Machine-learning estimates, not calculations

At the ML-HSE06 level, the first-neighbour pair formed by the Cl_i defect and Ca occupying one Ge site in rutile GeO2 shows a fixed-charge binding energy for Ca_Ge(+1) + Cl_i(+2) → Ca_Ge–Cl_i(+3) of 1.07 eV.

At the ML-predicted HSE06 level, a nearest-neighbor pair of O substituting for N and a F atom occupying an O site in sinoite (Si2N2O) shows a binding energy (positive if they attract) (F_O(+1) + O_N(+1) → F_O–O_N(+2)) of -0.67 eV.

At the estimated HSE06 level, a complex of an interstitial Fe atom and an interstitial vanadium atom in cuprite Cu2O shows a binding energy (positive if they attract) (between neutral defects) of 0.83 eV.

At the ML-HSE06 level, a single H interstitial next to interstitial Be in SiGe, ordered as zinc blende (the real alloy is random) shows a binding energy of the neutral pair of 1.18 eV.